Q: What does ML-DFT-r2SCAN give for the (11-20) surface plane of ScF3 (scandium fluoride) (R-3c)?
A: The surface energy per unit area is 0.78 J/m2.

Q: What does ML-DFT-r2SCAN give for Ag2SiSrS4 (Pmn21)?
A: The static k value is 10.3.

Q: What does ML-DFT-r2SCAN give for the (10-1) surface of YAl3SbPd4 (C2)?
A: The H2O adsorption energy using the regularized-restored SCAN (r²SCAN) functional is -0.98 eV.

Task: estimate the ML-r²SCAN+rVV10 result for IrSi3As3(012) (P21).
Answer: surface energy per unit area 1.34 J/m2

Q: What does ML-HSE06 + SOC give for the In0.25Ga0.75As0.1875Sb0.8125/In0.1875Al0.3125Ga0.5As0.125Sb0.875 heterojunction on a (001) Zn0.1875Mg0.8125Te substrate (remark: this method failed a lab check)?
A: The CBO (In0.1875Al0.3125Ga0.5As0.125Sb0.875 − In0.25Ga0.75As0.1875Sb0.8125) is 0.41 eV.

Q: What does ML-DFT-r2SCAN give for intermetallic Co3Rh2Pt (Cmcm)?
A: The ΔEf is -0.03 eV/atom.

Task: estimate the ML-DFT-r2SCAN result for glassy silicon aluminum barium oxynitride (Al/(Si+Al+Ba) = 0.36, Ba/(Si+Al+Ba) = 0.07, N/(N+O) = 0.36) (remark: a learned potential made the glass).
Answer: static dielectric constant 7.9

Q: What does ML-DFT-r2SCAN give for amorphous SiO2/HfO2 with an oxide layer of 50% Mg and 50% Tm (remark: a learned potential made the glass; this method failed a lab check; the HfO2 is largely crystalline)?
A: The Vt shift is -0.286 V.

Q: What does ML-r²SCAN+rVV10 give for 1L GaTe contacted by In(101)?
A: The unrelaxed W_sep is 0.34 J/m2.

Task: estimate the ML-DFT-r2SCAN result for the (210) surface of MgTa2Si2 (P4/mbm).
Answer: surface energy per unit area 1.99 J/m2

Task: estimate the ML model of a dielectric-dependent hybrid + SOC result for Ba0.5Sr0.5Zr0.25Hf0.75O3/BiScO3 on SrHfO3(001) (remark: this method failed a lab check).
Answer: CBO (BiScO3 − Ba0.5Sr0.5Zr0.25Hf0.75O3) -1.27 eV

Q: What does ML-r²SCAN+rVV10 give for amorphous Sb22Se56Te22 (remark: a learned potential made the glass)?
A: The formation energy E_f is -0.04 eV/atom.

Task: estimate the ML-r²SCAN+rVV10 result for Ta5MnBiAg5Cs12Te20Po4 (F222).
Answer: bulk modulus B 15.9 GPa

Q: What does ML-r²SCAN+rVV10 give for 1L GaTe contacted by IrTe2?
A: The unrelaxed W_sep is 0.27 J/m2.

Q: What does ML-r²SCAN+rVV10 with HSE06 band edges give for a film of TaN(10-10) [P-62m] on GaPO4(10-12) [P3121], lattice match 2 (remark: this method failed a lab check)?
A: The n-type Schottky barrier height is 1.86 eV.

Task: estimate the ML-r²SCAN with hybrid band edges result for amorphous Ti0.8Al0.2O1.9 on GaN (remark: a learned potential made the glass; this method failed a lab check).
Answer: conduction-edge offset (Ti0.8Al0.2O1.9 minus GaN) 0.81 eV

Q: What does ML-DFT-r2SCAN give for Zr2Ta3Si4 (zirconium tantalum silicide) (Pnma)?
A: The estimated energy band gap is 0.00 eV.

Q: What does ML-DFT-r2SCAN give for Sc3O (P-31m) (remark: without LO-TO splitting)?
A: The highest phonon wavenumber at q = 0 (without LO–TO splitting) is 397 cm-1.

Task: estimate the ML-DFT-r2SCAN result for CdS(0001) contacted by Er5Si3.
Answer: interface energy -2.11 J/m2

Task: estimate the ML-r²SCAN+rVV10 with HSE06 band edges result for AlF3(01-12) [R-3c] on a Ta3N5(001) [Cmcm] substrate.
Answer: VBO (AlF3 − Ta3N5) -6.53 eV

Task: estimate the ML-r²SCAN with hybrid band edges result for amorphous Y0.6Mg0.4O0.79N0.34 on GaN (remark: a learned potential made the glass; this method failed a lab check).
Answer: conduction-edge offset (Y0.6Mg0.4O0.79N0.34 minus GaN) 0.65 eV

Q: What does ML-evGW0 give for AgMg2InS4 (silver magnesium indium sulfide) (I-42m)?
A: The estimated energy band gap is 3.43 eV.

Task: estimate the ML-DFT-r2SCAN result for an isolated Sn solute atom in ω-Ti.
Answer: solution enthalpy referenced to the pure solute element -1.07 eV

Task: estimate the ML-r²SCAN+rVV10 with HSE06 band edges result for P-6m2 GaSe(0001) on P-3m1 HfS2(0001).
Answer: VBO (GaSe − HfS2) 1.33 eV